Rough figures, taken from calculations and perturbed at random

Calculations on the In monovacancy immediately neighbouring one Sn atom in place of a host In atom in InGaZnO4 (P2/m) (an ordered alloy) with approximate HSE06 yield a ε(-1/-2) above the valence band maximum of 0.96 eV.
With approximate HSE06, we obtain for the C_Al-Zn_Al complex in α-Al2O3 (remark: C_Al–Zn_Al(-3) has rearranged away from the named sites; the host may rearrange around C_Al–Zn_Al(-3)) a thermodynamic charge transition level (-2/-3) from the valence band of 6.06 eV.
With approximate HSE06, we obtain for N on O's site next to Si on La's site in hexagonal La2O3 a (+3/+2) level measured from the valence band maximum of 1.71 eV.
With approximate HSE06, we obtain for substitutional Zn on the Sn sublattice in rutile SnO2 a position of the -1/-2 level above the VBM of 1.31 eV.
Calculations on one O atom in place of a host F atom as a nearest neighbour of F at an interstitial site in fluorite CaF2 with approximate HSE06 (remark: O_F–F_i(+1) has rearranged away from the named sites) yield a ε(+1/0) referenced to the valence band edge of 1.56 eV.
With approximate HSE06, we obtain for a complex of the Lu-on-Hf substitution and Sn at a site normally held by Hf at nearest-neighbour separation in monoclinic HfO2 a +1/0 thermodynamic level (from VBM) of 0.47 eV.
With approximate HSE06, we obtain for substitutional La on the Zr site and one N atom in place of a host O atom on neighbouring sites in monoclinic ZrO2 (remark: the host may rearrange around La_Zr–N_O(+5); La_Zr–N_O(+5) may not be converged; the host may rearrange around La_Zr–N_O(+4)) a ε(+5/+4) − E_V of 0.69 eV.
Calculations on substitutional Al on the Si sublattice paired with Y substituting for Zr in zircon, ZrSiO4 with approximate HSE06 yield a thermodynamic 0/-1 level above the valence band of 0.23 eV.
Calculations on a complex of the Ti-on-In substitution and the C-on-O substitution at nearest-neighbour separation in c-In2O3 with approximate HSE06 (remark: C_O–Ti_In(+7) has rearranged away from the named sites; the host may rearrange around C_O–Ti_In(+7); C_O–Ti_In(+7) may not be converged; the host may rearrange around C_O–Ti_In(+5); C_O–Ti_In(+5) may not be converged) yield a +7/+5 ionization level above the VBM of 1.49 eV.
Calculations on a single Si atom replacing Y with H at an interstitial site as its nearest neighbour in cubic Y2O3 (Ia-3) with approximate HSE06 (remark: Si_Y–H_i(-2) has rearranged away from the named sites) yield a 0/-2 thermodynamic level (from VBM) of 5.02 eV.
With approximate HSE06, we obtain for calcium replacing a gallium atom paired with a Sn_Ga substitution in alpha-GaN a +1/0 ionization level above the VBM of 0.58 eV.
Calculations on the nearest-neighbour pair of the N vacancy and substitutional Li on the Al site in wurtzite AlN with approximate HSE06 yield a thermodynamic charge transition level (+1/0) from the valence band of 1.73 eV.
With approximate HSE06, we obtain for O on C's site next to a vacancy of Si in 4H-SiC a transition level above valence band (+1/0) of 0.91 eV.
Calculations on Cl on S's site next to a vacancy of Mo in 2H-MoS2 with approximate HSE06 yield a transition level above valence band (0/-1) of 0.4 eV.
With approximate HSE06, we obtain for a vacancy left by a missing P atom directly beside a single Sn atom replacing In in ZB InP (remark: at or just beyond a band edge in HSE06) a thermodynamic charge transition level (0/-1) from the valence band of 1.3 eV.
Calculations on Al replacing a Si atom next to N in place of one Si atom in silicon with approximate HSE06 yield a transition level above valence band (0/-1) of 1.49 eV.
Calculations on the 1NN complex of Ti occupying one Hf site with La occupying one Hf site in HfZrO4 (Pc) (an ordered alloy) with approximate HSE06 yield a -2/-3 level relative to the VBM of 4.99 eV.
Calculations on Al on Si's site next to N on O's site in α-quartz SiO2 (P3221) with approximate HSE06 yield a E(-1/-2) − E_VBM of 5.76 eV.
Calculations on the H interstitial next to the B_Si substitutional defect in hafnon (HfSiO4) with approximate HSE06 yield a thermodynamic charge transition level (+1/0) from the valence band of 0.22 eV.
With approximate HSE06, we obtain for the Mg_B-O_N pair in bulk hexagonal BN a 0/-1 charge-state transition energy above the VBM of 5.51 eV.
With approximate HSE06, we obtain for the Sn_C-Sn_C pair in diamond (C) (remark: Sn_C–Sn_C(+1) may not be converged; Sn_C–Sn_C(0) may not be converged) a +1/0 thermodynamic level (from VBM) of 1.92 eV.
With approximate HSE06, we obtain for substitutional Ca on the La sublattice in rhombohedral LaAlO3 (R-3c) a 0/-1 level, VBM-referenced of 0.2 eV.
With approximate HSE06, we obtain for F on O's site next to N on O's site in bixbyite Sc2O3 a +2/+1 level, VBM-referenced of 1.18 eV.
With approximate HSE06, we obtain for Zn on Ga's site next to Zn on Ga's site in β-Ga2O3 (remark: the host may rearrange around Zn_Ga–Zn_Ga(+1)) a ε(+1/0) above the valence band maximum of 0.84 eV.
With approximate HSE06, we obtain for Sb on Si's site next to a vacancy of Si in zinc-blende SiGe (an ordered alloy) (remark: Sb_Si–v_Si(-1) can rearrange into a lower defect; Sb_Si–v_Si(-2) can rearrange into a lower defect; Sb_Si–v_Si can rearrange into a lower defect) a transition level for -1/-2 relative to the VBM of 0.65 eV.
With approximate HSE06, we obtain for the Ga_Mg substitutional defect and one B atom in place of a host Mg atom side by side in MgO (Fm-3m) (remark: B_Mg–Ga_Mg(-2) has rearranged away from the named sites) a E(0/-2) − E_VBM of 5.7 eV.
With approximate HSE06, we obtain for a single N atom replacing Se adjacent to the P-on-Se substitution in 2H-WSe2 (remark: N_Se–P_Se(-2) has its parts in two layers) a transition level above valence band (-1/-2) of 0.24 eV.